Surrogate-model predictions

estimated r2SCAN+rVV10 gives ZrRu(110) (Pm-3m) with a Nb4O5(100) (P42/nmc) overlayer an interface separation energy of 4.12 J m⁻².
estimated r2SCAN+rVV10 gives BaGeF6(11-20) (R-3m) with a Ta(100) (Im-3m) overlayer (remark: this method failed a lab check: work of separation) an interface separation energy of 1.04 J m⁻².
estimated r2SCAN+rVV10 gives a Ca(001)/YPO4(100) (zircon type) stack (remark: this method failed a lab check: a work of adhesion's change between two substrates) a work of interfacial separation per unit area of 0.97 J m⁻².
estimated r2SCAN+rVV10 gives Ni3Si(110) (Pm-3m) with a Nb5Si3(100) (I4/mcm) overlayer an interface separation energy of 5.08 J m⁻².
estimated r2SCAN+rVV10 predicts that Fm-3m MgO(100) on Pm-3m RbGeI3(100) has an interface separation energy of 0.22 J m⁻².
estimated r2SCAN+rVV10 predicts that a Zn(0001)/Y-terminated YB2(11−21) (aluminium diboride type) stack (remark: this method has passed no lab check, and failed one on pairs that react) has a work of interfacial separation per unit area of 1.78 J m⁻².
estimated r2SCAN+rVV10 predicts that LaGaO3(110) (Pnma) with a MoO2(100) (P21/c) overlayer (remark: this method failed a lab check: work of separation) has an interface separation energy of 1.78 J m⁻².
estimated r2SCAN+rVV10 predicts that P3112 V6C5(0001) on Fm-3m Xe(111) (remark: this method failed a lab check: work of separation) has an interface separation energy of 0.24 J m⁻².
estimated r2SCAN+rVV10 predicts that LiTl(110) (Pm-3m) with a ThRh3(110) (Pm-3m) overlayer has an interface separation energy of 2.72 J m⁻².
estimated r2SCAN+rVV10 gives CsAgO(110) (I4/m) with a Nb3Si2(110) (P4/mbm) overlayer (remark: this method failed a lab check: work of separation) an interface separation energy of 1.62 J m⁻².
estimated r2SCAN+rVV10 gives C2/m TaTe2(20-1) on Pnma Ni2Si(001) an interface separation energy of 1.22 J m⁻².
estimated r2SCAN+rVV10 predicts that a Pb(001)/Ti-terminated Ti2AlN(0001) (211 MAX type) stack (remark: this method has passed no lab check, and failed one on pairs that react) has a work of interfacial separation per unit area of 2.64 J m⁻².